Calculated results with some random noise added

| Formula | Symmetry | Case | Method | Remark | Result |
|---|---|---|---|---|---|
| GaAs (gallium(III) arsenide) | - | Ga-on-As antisite adjacent to a H interstitial (Ga(As)–H(i)) | approximate DFT-HSE06 | - | association energy for Fermi energy at the conduction band edge (energy cost of separating the pair) 0.79 eV |
| CuAu-I ordered In0.5Ga0.5As | - | Zn at the Ga position adjacent to an As vacancy defect (Zn(Ga)–Vac(As)), alloy in an ordered configuration | approximate DFT-HSE06 | - | association energy for (Zn(Ga)–Vac(As)) (q = 0) from Zn(Ga) (q = -1) + Vac(As) (q = +1) (energy cost of separating the pair) 0.67 eV |
| monoclinic hafnium dioxide | P21/c, No. 14 | S at the O position adjacent to an O vacancy defect (S(O)–Vac(O)) | approximate DFT-HSE06 | a level of S_O–v_O may be missing | association energy for Fermi energy at the conduction band edge (energy cost of separating the pair) 0.52 eV |
| bixbyite scandium(III) oxide | - | F at the O position adjacent to F at the O position (F(O)–F(O)) | approximate DFT-HSE06 | - | association energy for (F(O)–F(O)) (q = 0) from F(O) (q = 0) + F(O) (q = 0) (energy cost of separating the pair) 0.33 eV |
| cubic Y2O3 | Ia-3 | Ca on Y's site next to Ge on Y's site | approximate DFT-HSE06 | some electrons of Ca_Y–Ge_Y(-4) may be the host's own; some electrons of Ge_Y(-3) may be the host's own | association energy for (Ca(Y)–Ge(Y)) (q = -4) from Ca(Y) (q = -1) + Ge(Y) (q = -3) (energy cost of separating the pair) -0.26 eV |
| hexagonal lanthanum(III) oxide | P-3m1, No. 164 | O vacancy defect adjacent to a H interstitial (Vac(O)–H(i)) | approximate DFT-HSE06 | - | association energy for (Vac(O)–H(i)) (q = +3) from Vac(O) (q = +2) + H(i) (q = +1) (energy cost of separating the pair) -0.27 eV |
| monoclinic ZrO2 | P21/c | La on Zr's site next to Y on Zr's site | approximate DFT-HSE06 | - | association energy for neutral pair from neutral constituents (energy cost of separating the pair) 0.78 eV |
| zircon-type hafnium orthosilicate | - | P at the Si position adjacent to a Hf vacancy defect (P(Si)–Vac(Hf)) | approximate DFT-HSE06 | P_Si–v_Hf can rearrange into a lower defect | association energy for (P(Si)–Vac(Hf)) (q = -1) from P(Si) (q = +1) + Vac(Hf) (q = -2) (energy cost of separating the pair) 0.91 eV |
| alpha-quartz silicon dioxide | P3221, No. 154 | oxygen divacancy (Vac(O)–Vac(O)) | approximate DFT-HSE06 | - | association energy for (Vac(O)–Vac(O)) (q = 0) from Vac(O) (q = 0) + Vac(O) (q = 0) (energy cost of separating the pair) 0.14 eV |
| InGaZnO4 (indium gallium zinc oxide) | P2/m, No. 10 | Sn at the In position adjacent to a native O interstitial (Sn(In)–O(i)), alloy in an ordered configuration | approximate DFT-HSE06 | - | association energy for neutral pair from neutral constituents (energy cost of separating the pair) -0.2 eV |
| 4H-SiC | P63mc | interstitial C next to interstitial H | approximate DFT-HSE06 | - | association energy for (C(i)–H(i)) (q = +1) from C(i) (q = 0) + H(i) (q = +1) (energy cost of separating the pair) 3.26 eV |
| hexagonal boron nitride | - | B-on-N antisite adjacent to a N vacancy defect (B(N)–Vac(N)) | approximate DFT-HSE06 | - | association energy for Fermi energy at mid-gap (energy cost of separating the pair) 1.52 eV |
| bromellite (beryllia) | - | F at the O position adjacent to F at the O position (F(O)–F(O)) | approximate DFT-HSE06 | - | association energy for (F(O)–F(O)) (q = 0) from F(O) (q = -1) + F(O) (q = +1) (energy cost of separating the pair) 1.53 eV |
| AlN (aluminium nitride) | - | B at the Al position adjacent to a native N interstitial (B(Al)–N(i)) | approximate DFT-HSE06 | - | association energy for (B(Al)–N(i)) (q = +3) from B(Al) (q = +1) + N(i) (q = +2) (energy cost of separating the pair) 1.9 eV |
| β-Ga2O3 | C2/m | Hf on Ga's site next to Zr on Ga's site | approximate DFT-HSE06 | - | association energy for neutral pair from neutral constituents (energy cost of separating the pair) -0.38 eV |
| ordered Hf0.5Zr0.5O2 | Pc, No. 7 | La at the Hf position adjacent to La at the Hf position (La(Hf)–La(Hf)), alloy in an ordered configuration | approximate DFT-HSE06 | the host may rearrange around La_Hf–La_Hf(0); La_Hf–La_Hf can rearrange into a lower defect | association energy for neutral pair from neutral constituents (energy cost of separating the pair) 0.62 eV |
| alpha-Al2O3 | R-3c | C on O's site next to Ti on Al's site | approximate DFT-HSE06 | C_O–Ti_Al(+5) may not be converged; C_O(+4) may not be converged | association energy for (C(O)–Ti(Al)) (q = +5) from C(O) (q = +4) + Ti(Al) (q = +1) (energy cost of separating the pair) -1.24 eV |
| bixbyite indium sesquioxide | Ia-3, No. 206 | C at the O position adjacent to N at the O position (C(O)–N(O)) | approximate DFT-HSE06 | the host may rearrange around C_O(+4) | association energy for (C(O)–N(O)) (q = +3) from C(O) (q = +4) + N(O) (q = -1) (energy cost of separating the pair) 3.6 eV |
| rhombohedral lanthanum aluminum oxide | - | Hf at the Al position adjacent to Sr at the La position (Hf(Al)–Sr(La)) | approximate DFT-HSE06 | - | association energy for neutral pair from neutral constituents (energy cost of separating the pair) 5.68 eV |
| Si (elemental silicon) | - | substitutional As impurity adjacent to a substitutional Pt impurity (As(Si)–Pt(Si)) | approximate DFT-HSE06 | - | association energy for (As(Si)–Pt(Si)) (q = +1) from As(Si) (q = +1) + Pt(Si) (q = 0) (energy cost of separating the pair) -0.05 eV |
| MgO (magnesia) | - | F at the O position adjacent to Li at the Mg position (F(O)–Li(Mg)) | approximate DFT-HSE06 | - | association energy for (F(O)–Li(Mg)) (q = 0) from F(O) (q = +1) + Li(Mg) (q = -1) (energy cost of separating the pair) 0.76 eV |
| wurtzite GaN | P63mc | S on N's site next to interstitial H | approximate DFT-HSE06 | - | association energy for (S(N)–H(i)) (q = +2) from S(N) (q = +1) + H(i) (q = +1) (energy cost of separating the pair) -0.55 eV |